Learned estimates of DFT results for real and hypothetical materials.

We ran ML-HSE06 hybrid DFT on monoclinic Ge14H16N2S4 (C2/c) and found that its estimated band gap is 2.25 eV.
When orthorhombic AgSrB6O7F7 (Amm2) is calculated with ML-HSE06 hybrid DFT, the estimated band gap is 5.98 eV.
We ran ML-HSE06 hybrid DFT on tetragonal PtZnSc8Zr8N8 (I4/m) and found that its estimated band gap is 0.00 eV.
When triclinic C14H16O2S (P-1) is calculated with ML-HSE06 hybrid DFT, the estimated band gap is 4.24 eV.
When tetragonal TiSO4 (P-42m) is calculated with ML-HSE06 hybrid DFT, the estimated band gap is 2.44 eV.
When triclinic ReInCsO4H3 (P1) is calculated with ML-HSE06 hybrid DFT, the estimated band gap is 3.83 eV.
We ran ML-HSE06 hybrid DFT on monoclinic Zr2CuNa2O6 (C2/m) and found that its estimated band gap is 3.84 eV.
We ran ML-HSE06 hybrid DFT on rhombohedral CdPbNa2Cl6 (R3) and found that its estimated band gap is 4.59 eV.